# Predictions of a model fitted to DFT for materials that may not exist

With an ML model of a dielectric-dependent hybrid + SOC, we obtain for PbZr0.75Sn0.25O3/Ba0.5Sr0.5HfO3, (001) orientation, at the in-plane lattice constant of K0.5Na0.5NbO3 (remark: this method failed a lab check) a barrier height for holes going from the first layer to the second layer of 1.10 eV. Calculations on KTaO3/BiGa0.25Sc0.75O3, (001) orientation, at the in-plane lattice constant of KTaO3 with an ML model of a dielectric-dependent hybrid + SOC (remark: this method failed a lab check) yield a barrier height for holes going from the first layer to the second layer of -0.94 eV. Calculations on β-In0.5Ga1.5O3/β-Ga2O3 on β-Al0.75Ga1.25O3(010) with an ML model of a dielectric-dependent hybrid + SOC (remark: this method failed a lab check) yield a barrier height for holes going from the first layer to the second layer of 0.10 eV. With an ML model of a dielectric-dependent hybrid + SOC, we obtain for K0.5Ag0.5Nb0.5Sb0.5O3/BaZr0.5Sn0.5O3 on PbHfO3(001) (remark: this method failed a lab check) a barrier height for holes going from the first layer to the second layer of 0.52 eV. With an ML model of a dielectric-dependent hybrid + SOC, we obtain for LaGa0.25Sc0.75O3/BiLuO3, (001) orientation, at the in-plane lattice constant of K0.5Na0.5NbO3 (remark: this method failed a lab check) a barrier height for holes going from the first layer to the second layer of -1.12 eV. With an ML model of a dielectric-dependent hybrid + SOC, we obtain for Ca0.5Pb0.5Zr0.75Sn0.25O3/Ba0.5Sr0.5Zr0.75Sn0.25O3, (001) orientation, at the in-plane lattice constant of KTaO3 (remark: this method failed a lab check) a barrier height for holes going from the first layer to the second layer of 1.56 eV. With an ML model of a dielectric-dependent hybrid + SOC, we obtain for PbTiO3/Sr0.5Pb0.5Hf0.25Ti0.75O3 on SrZrO3(001) (remark: this method failed a lab check) a barrier height for holes going from the first layer to the second layer of 0.27 eV. With an ML model of a dielectric-dependent hybrid + SOC, we obtain for KTa0.75Sb0.25O3/PbTiO3, (001) orientation, at the in-plane lattice constant of YGa0.25Lu0.75O3 (remark: this method failed a lab check) a barrier height for holes going from the first layer to the second layer of -1.46 eV. Calculations on LaGa0.75Sc0.25O3/AgTa0.5Sb0.5O3, (001) orientation, at the in-plane lattice constant of AgNbO3 with an ML model of a dielectric-dependent hybrid + SOC (remark: this method failed a lab check) yield a barrier height for holes going from the first layer to the second layer of -0.38 eV. With an ML model of a dielectric-dependent hybrid + SOC, we obtain for β-(Al0.625Ga0.375)2O3/β-Al0.5In0.25Ga1.25O3, (010) orientation, at the in-plane lattice constant of β-Al0.5Ga1.5O3 (remark: this method failed a lab check) a barrier height for holes going from the first layer to the second layer of -0.18 eV. With an ML model of a dielectric-dependent hybrid + SOC, we obtain for β-(Al0.375Ga0.625)2O3/β-(Al0.625Ga0.375)2O3, (001) orientation, at the in-plane lattice constant of β-Ga2O3 (remark: this method failed a lab check) a barrier height for holes going from the first layer to the second layer of 0.14 eV. With an ML model of a dielectric-dependent hybrid + SOC, we obtain for Ba0.5Sr0.5HfO3/Y0.5Bi0.5Sc0.25Lu0.75O3, (001) orientation, at the in-plane lattice constant of PbSnO3 (remark: this method failed a lab check) a barrier height for holes going from the first layer to the second layer of -1.49 eV.